Estimates for ideal, clean interfaces

[ML-predicted r²SCAN+rVV10] P3̄1m Ta₂N(101̄0) on Pm3̄m TmTl(110): work of separation = 3.03 J/m²
[ML-predicted r²SCAN+rVV10] P6₃/mmc Ru(0001) on P3̄m1 Ag₂F(101̄0): work of separation = 1.93 J/m²
[ML-predicted r²SCAN+rVV10] R3̄m PdCoO₂(011̄5) on P6₃/mmc WS₂(0001) (remark: this method failed a lab check: work of separation): work of separation = 1.03 J/m²
[ML-predicted r²SCAN+rVV10] Ibam V₆Si₅(110) on Cmcm TaB(010): work of separation = 5.28 J/m²
[ML-predicted r²SCAN+rVV10] P4/mcc NbTe4(110) on I41/amd TbPO4(100) (remark: this method failed a lab check: work of separation): work of separation = 0.3 J/m²
[ML-predicted r²SCAN+rVV10] P4/mmm NbIr(101) on P3̄m1 Ge₂Sb₂Te₅(0001) (remark: this method failed a lab check: work of separation): work of separation = 1.56 J/m²
[ML-predicted r²SCAN+rVV10] Os(0001) bonded to Ta₂Si(112) (remark: this method has passed no lab check, and failed one on pairs that react): work of separation = 5.13 J/m²
[ML-predicted r²SCAN+rVV10] Pm-3n Nb3Au(100) on Cmcm ZrSi2(021): work of separation = 3.49 J/m²